Neural-network predictions for possibly hypothetical materials

| formula | space group | system | functional | result |
|---|---|---|---|---|
| Sc4Ni2Al | R-3m | - | ML-r2SCAN meta-GGA | Debye temperature 354 K |
| La5Co2Zn | I4/mcm | - | ML-r2SCAN meta-GGA | width of hyperbolic range 0.000 eV |
| YNbNi | Pmmn | - | ML-r2SCAN meta-GGA | reflectance (450 nm) 53.1 % |
| ZrCuSn2 | P-6 | - | ML-r2SCAN meta-GGA | rms Fermi velocity 5.07 ×10⁵ m/s |
| Pt5Ge | P-62m | - | ML-r2SCAN meta-GGA | volume 15.4 Å³ per atom |
| LaNi2In | R-3m | - | ML-r2SCAN meta-GGA | interband ε2 (1.25 eV) 18.4 |
| ScBe2GeN | P4/mmm | - | ML-r2SCAN meta-GGA | mean sound speed 5.57 km/s |
| Dy3Mg4Zn4Ge | P-62m | - | ML-r2SCAN meta-GGA | elastic constant (C33) 96 GPa |
| TaNbPd | I4mm | neutral Ta vacancy, at the Ta-rich extreme | ML-r2SCAN meta-GGA | change of net moment -0.01 μB |
| Rb3KTh2Se6 | P-1 | - | ML-r2SCAN+rVV10 | volume 34.0 Å³ per atom |
| SrLaNi4As3 | C2/m | - | ML-r2SCAN meta-GGA | density 6.96 g/cm³ |
| GeB2 | C2 | - | ML-r2SCAN meta-GGA | net magnetic moment 0.000 μB per atom |
| GaNi7IrPt3 | P4/mmm | - | ML-r2SCAN meta-GGA | resistivity times mean free path 9.0 ×10⁻¹⁶ Ω m² |
| AgScGe2Te6 | P-31m | - | ML-r2SCAN meta-GGA | density 5.69 g/cm³ |
| HfAuAl | Pnma | - | ML-r2SCAN meta-GGA | interband ε2 (0.5 eV) 41.8 |
| LiTlBaO3 | Cmcm | - | ML-r2SCAN meta-GGA | r2SCAN gap without the coupling 1.55 eV |
| Mg2Ni4Rh9W6 | I4/mmm | - | ML-r2SCAN meta-GGA | highest plasma frequency 4.20 eV |
| ZrCu5 | C2/m | - | ML-r2SCAN meta-GGA | hydrostatic bulk modulus 149 GPa |
| CaSc2Al7GaFe3 | Amm2 | - | ML-r2SCAN meta-GGA | interband ε2 (0.75 eV) 37.7 |
| ZrTiS4 | C2/m | - | ML-r2SCAN+rVV10 | isochoric specific heat at 298 K 0.502 J/(g K) |
| Tl4Cu9As6S30 | P-3m1 | - | ML-r2SCAN+rVV10 | isochoric specific heat at 298 K 0.389 J/(g K) |
| Mg2GeN2 | C2/m | - | ML-r2SCAN shifted to the HSE06 gap | efficiency of an ideal solar cell 0.5 μm thick by direct absorption 16.1 % |
| MgZnS2 | P3m1 | - | ML-r2SCAN meta-GGA | electronic polarisability 10.8 Å³ per formula unit |
| FrNiP3O9 | R32 | - | ML-r2SCAN+U | mean sound speed 3.13 km/s |
| Sc2N5 | P-1 | - | ML-r2SCAN meta-GGA | states at Fermi level 0.225 per eV per atom |
| CuAlSn2 | P212121 | - | ML-r2SCAN meta-GGA | reflectance (633 nm) 71.5 % |
| Ra3SrTa2O9 | P63/m | (10-14) surface plane, from the bulk band edges | ML-HSE06 hybrid DFT | electron affinity 0.32 eV |
| BaCNi2Zr2 | P-3m1 | - | ML-r2SCAN meta-GGA | interband ε2 (1 eV) 22.4 |
| CdZnTe2 (100) [zincblende (110)] covered by ZrW2 (100) | - | - | ML-r2SCAN+rVV10 | shortest distance across 2.66 Å |
| Sr2CrNbO6 | I4/mmm | - | ML-r2SCAN+U | volume 12.2 Å³ per atom |
| ScCoZn2 | Cmcm | - | ML-r2SCAN meta-GGA | least unscreened plasma energy over polarisations 2.82 eV |
| lead tetrafluoride (001) deposited on Ca3GeO (121) | - | - | ML-r2SCAN+rVV10 with HSE06 band edges | conduction offset (film less substrate) -0.75 eV |